melt-quenched amorphous Ta$_{16}$Te$_{84}$ (at.%)
functional: ML-r2SCAN+rVV10
remark: a learned potential made the glass
formation energy per atom (E$_{form}$): -0.08 eV per atom

ordered CdTe$_{0.25}$Se$_{0.75}$ in I$\bar{4}$2m, (001) surface, from the bulk band edges
functional: ML-r2SCAN+rVV10
ionization potential (IP): 5.57 eV

LaNi$_3$/Ge(001)
functional: ML-r2SCAN with HSE06 band edges
remark: this method failed a lab check
Schottky barrier Φ$_n$: 0.31 eV

NiCoMn$_4$Ge$_4$ in Cmm2
functional: ML-r²SCAN
electron-phonon resistivity at 300 K: 71 μΩ·cm

BeCu$_2$Sr in R$\bar{3}$m, (10$\bar{1}$1) surface
functional: ML-r²SCAN
work function φ: 2.93 eV

Zn$_2$P$_2$O$_7$ in C2/c, Sn atom occupying a P lattice site
functional: an ML model of the study of a defect (r2SCAN, against HSE06's band edges, with one trapped carrier's self-interaction removed)
remark: further charges may be stable
defect formation energy at mid-gap under the most favorable growth conditions: 2.06 eV

TcTl$_2$Br$_4$F$_2$ in C2/m
functional: ML-r2SCAN+rVV10
electron effective mass m*: 6.9 m_e

Pt(001)/BaO-terminated cubic perovskite-type BaTiO$_3$(001)
functional: ML-r2SCAN+rVV10 with HSE06 band edges
Schottky barrier Φ$_n$: 1.92 eV